Estimates from a network trained on simulations for possibly hypothetical materials.

triclinic Al2GeO5 (P-1, #2), (010) surface; ML-r2SCAN; valence band maximum below the vacuum level 7.46 eV
monoclinic ScCrO3 (scandium chromium oxide) (C2/m, #12), (20-1) surface; ML-r2SCAN; valence band maximum below the vacuum level 5.13 eV
Li2HfSe3 (C2/m), (100) surface; ML-r²SCAN+rVV10; valence band maximum below the vacuum level 5.21 eV
trigonal Sr2Tl2SeTe4 (P-3m1, #164), (0001) surface; ML-r²SCAN+rVV10; valence band maximum below the vacuum level 5.39 eV
monoclinic MgSiAs2 (P2_1, #4), (100) surface; ML-r2SCAN; valence band maximum below the vacuum level 5.22 eV
BaP2TeO8 (C2/m), (31-2) surface; ML-r²SCAN+U; valence band maximum below the vacuum level 6.65 eV
triclinic CaYBiHfO6 (P-1, #2), (-112) surface; ML-r2SCAN; valence band maximum below the vacuum level 5.44 eV
LiCoF4 (P21/c), (100) surface; ML-r2SCAN; valence band maximum below the vacuum level 8.67 eV
Lu2Zr3S9 (Pna21), (100) surface; ML-r²SCAN+rVV10; valence band maximum below the vacuum level 6.40 eV
Er3YS6 (P21/m), (30-1) surface; ML-r²SCAN+rVV10 (remark: 4f levels left out); valence band maximum below the vacuum level 6.27 eV
trigonal CaZn3Se4 (calcium zinc selenide) (P3m1, #156), (0001) surface; ML-r²SCAN+rVV10; valence band maximum below the vacuum level 5.61 eV
tetragonal MgRh5O8 (magnesium rhodium oxide) (I-4m2, #119), (110) surface; ML-r2SCAN; valence band maximum below the vacuum level 4.75 eV
tetragonal Cd2SeS (P-4m2, #115), (110) surface; ML-r2SCAN; valence band maximum below the vacuum level 6.11 eV
orthorhombic In3Al3SiS8 (P222, #16), (110) surface; ML-r²SCAN+rVV10; valence band maximum below the vacuum level 5.09 eV
LaTa3O9 (C2/m), (10-1) surface; ML-r²SCAN+rVV10; valence band maximum below the vacuum level 6.56 eV
monoclinic PbGa2Cl8 (lead gallium chloride) (C2/m, #12), (110) surface; ML-r²SCAN+rVV10; valence band maximum below the vacuum level 8.16 eV
monoclinic Pd8In7AlO16 (palladium indium aluminum oxide) (C2/m, #12), (120) surface; ML-r2SCAN; valence band maximum below the vacuum level 4.79 eV
monoclinic As2P2S5O5 (P2_1/c, #14), (100) surface; ML-r²SCAN+rVV10; valence band maximum below the vacuum level 6.83 eV
monoclinic Ca3Se2S (C2/c, #15), (131) surface; ML-r²SCAN+rVV10; valence band maximum below the vacuum level 5.00 eV
trigonal Bi3GaSc2Mo2Se13 (P312, #149), (0001) surface; ML-r²SCAN+rVV10; valence band maximum below the vacuum level 5.73 eV
CaO3 (P-421m), (100) surface; ML-r2SCAN; valence band maximum below the vacuum level 5.23 eV
triclinic YBi17Sc6O36 (yttrium bismuth scandium oxide) (P1, #1), (010) surface; ML-r2SCAN; valence band maximum below the vacuum level 5.10 eV
orthorhombic SrBiNb2O3N3 (Pmc2_1, #26), (110) surface; ML-r2SCAN; valence band maximum below the vacuum level 5.37 eV
tetragonal KTlTe2 (potassium thallium telluride) (I4/mcm, #140), (110) surface; ML-r2SCAN; valence band maximum below the vacuum level 3.54 eV